Estimates, from a fitted model

For each compound: ML-estimated band gap [electronvolts]; ML-estimated formation enthalpy [eV/atom]; ML-estimated thermal conductivity [W/(m K)]
Fe0.17Zr0.25Hf0.75S2 (space group P-3m1), 0.86 -1.68 1.98
CsInO2, 3.49 -1.77 3.02
AlZnAsS, 2.50 -0.83 8.3
IrCu2S4, 0.57 -0.36 3.61
Se0.01S0.99, 2.68 -0.02 1.79
Cu1.85Zn1.1Si0.8Sn0.2S4.1 (space group I-4), 2.47 -0.70 2.15
Rb0.99Tl0.01Zn2BCl2O3, 6.26 -2.09 2.16
GdCoO2, 1.84 -2.55 4.91
ZnS0.8Te0.2, 2.88 -0.94 5.2
CuC0.97O0.99N0.99I0.03, 3.95 -0.29 1.79
Hg0.7Cu0.3O, 1.65 -0.57 2.75
AuRbSe2, 1.40 -0.61 0.68
HgInZrPS3, 1.73 -0.93 1.02
FeO3Se, 2.61 -1.21 3.10
AgCu2PS4, 2.44 -0.36 0.81
Li3Nb3(FeO6)2, 2.16 -2.53 2.89